Neural-network predictions for possibly hypothetical materials:

ML-r2SCAN meta-GGA predicts that Sn3HfCa4Si4O20 in P-1 has a bulk modulus of 123 GPa.
ML-r²SCAN on a learned potential's paths gives C vacancy migration in yttrium aluminum carbide (Y5Al3C4) in P4/mbm (path: the easiest) a migration barrier of 2.9 eV.
ML-HSE06 hybrid DFT predicts that Mg incorporated on the Cu sublattice in kesterite SnZnCuAgSe4 (remark: further charges may be stable) has a transition level above valence band (+1/0) of 0.7 eV.
ML-r2SCAN meta-GGA gives the (11-20) surface of gallium yttrium nitride (GaYN2) in P3m1 (from the bulk band edges) an ionization energy of 3.9 eV.
an ML model of a dielectric-dependent hybrid + SOC predicts that the interface of KTa0.5Nb0.5O3 with BaSnO3 grown on BaSn0.5Ge0.5O3(001) (remark: this method failed a lab check) has a hole barrier from the first layer into the second of 0.5 eV.
ML-r²SCAN+rVV10 with HSE06 band edges gives the NbBO4 (100)/rhombohedral LaAlO3 (10-14) heterojunction a valence offset (film less substrate) of 0.1 eV.
an ML model of a learned potential predicts that non-crystalline Sb-Te-Ga-S (21 at.% Te, 14 at.% Ga and 12 at.% S, balance Sb) has a density of 5.6 g/cm³.
ML-HSE06 hybrid DFT predicts that Sn4Pu2YRb3S12 in I41/amd has a predicted band gap of 1.4 eV.